Machine-learning estimates, not calculations

1. trigonal Zr$_{5}$Te$_{6}$(11-20) on top of trigonal HfTe$_{2}$(0001): surrogate r2SCAN+rVV10 interfacial work of separation 0.6 J m-2
2. I4/mcm Hf2Si(101) on P4/nmm NdOBr(001): surrogate r2SCAN+rVV10 (remark: this method failed a lab check: work of separation) interfacial work of separation 0.5 J m-2
3. hexagonal Ti(10-11) on top of tetragonal Si$_{3}$Ge(210) [diamond structure (310)]: surrogate r2SCAN+rVV10 (remark: this method failed a lab check: work of separation) interfacial work of separation 3.7 J m-2
4. cubic Nb$_{3}$Ge(111) on top of hexagonal Ti(0001): surrogate r2SCAN+rVV10 interfacial work of separation 4.1 J m-2
5. tetragonal TiH$_{2}$(101) on top of hexagonal WC(10-10): surrogate r2SCAN+rVV10 interfacial work of separation 3.6 J m-2
6. Im-3m Nb(111) on F-43m InP(110): surrogate r2SCAN+rVV10 (remark: this method failed a lab check: work of separation) interfacial work of separation 3.2 J m-2
7. hexagonal SrPd$_{5}$(0001) on top of rhombohedral PtTe(0001): surrogate r2SCAN+rVV10 interfacial work of separation 2 J m-2
8. orthorhombic W$_{2}$C(101) on top of rhombohedral RbTmS$_{2}$(0001): surrogate r2SCAN+rVV10 (remark: this method failed a lab check: work of separation) interfacial work of separation 0.5 J m-2